Surrogate-model predictions

* ferroelectric orthorhombic HfO₂, copper–tantalum complex (Cuᵢ–Ta_{Hf}): ML-predicted HSE06 (remark: shallow levels aren't counted) (2−/3−) CTL above the VBM 5.29 eV